Within ML-HSE06 hybrid DFT, Th2K2S5 (space group #64) is found to have an estimated bandgap of 2.12 eV.